A fitted model's guesses for known or invented materials (not calculations).

When the N self-interstitial (N_{i}) in CH8N10 [P-1] is calculated with ML-r2SCAN with HSE06 band edges (remark: further charges may be stable), the transition level below conduction band (0/-1) is 2.69 eV.
We ran ML-r2SCAN+rVV10 with HSE06 band edges on a N dopant on a Te site (NTe) in Ag2SSnTe2 [Cmc21] (remark: further charges may be stable) and found that its transition level below conduction band (0/-1) is 0.44 eV.
When Se on Tl's site in K8Al2Tl2SiSe7 [P-1] is calculated with ML-r2SCAN with HSE06 band edges (remark: further charges may be stable), the transition level below conduction band (0/-1) is 1.40 eV.
We ran ML-r2SCAN with HSE06 band edges on a Ge dopant on a Se site (GeSe) in CdSe5Zn4 [I-4m2] (remark: further charges may be stable) and found that its transition level below conduction band (0/-1) is 0.81 eV.
We ran ML-r2SCAN with HSE06 band edges on H in an interstitial position (H_{i}) in FLuO3Se [P21/m] (remark: further charges may be stable) and found that its transition level below conduction band (0/-1) is 2.07 eV.
We ran ML-HSE06 hybrid DFT on a Ta dopant on a Mo site (TaMo) in molybdenum ditelluride [P-6m2] (remark: further charges may be stable) and found that its transition level below conduction band (0/-1) is 1.06 eV.
We ran ML-DD-RSH-CAM on a C dopant on a N site (CN) in CaN4SiZn3 [I41/a] (remark: further charges may be stable) and found that its transition level below conduction band (0/-1) is 1.99 eV.
We ran ML-HSE06 hybrid DFT on a Te dopant on a Sb site (TeSb) in Ba5Sb4 [Cmce] (remark: further charges may be stable) and found that its transition level below conduction band (0/-1) is 0.28 eV.
When a Mg dopant on a La site (MgLa) in Au3Bi4La3 [I-43d] is calculated with ML-HSE06 hybrid DFT (remark: further charges may be stable), the transition level below conduction band (0/-1) is 0.75 eV.
When a La dopant on a Mg site (LaMg) in Ba2Bi2Mg [Cmc21] is calculated with ML-r2SCAN+rVV10 with HSE06 band edges (remark: further charges may be stable), the transition level below conduction band (0/-1) is 0.01 eV.
When a N dopant on an O site (NO) in dicalcium aluminate [Fmmm] is calculated with ML-HSE06 hybrid DFT (remark: further charges may be stable), the transition level below conduction band (0/-1) is 3.09 eV.
We ran ML-r2SCAN with HSE06 band edges on a vacant F site (VF) in Al3Cs2F12Li [P42/m] (remark: further charges may be stable) and found that its transition level below conduction band (0/-1) is 1.21 eV.